ML estimates for possibly hypothetical materials (not calculations).

ML-r2SCAN run on (0001)-oriented trigonal In₃SbTe₂ surface (#164) finished: E_surf = 0.32 J/m2
ML-r2SCAN run on (021)-oriented orthorhombic AgTiVO₅ surface (#19) finished: E_surf = 0.60 J/m2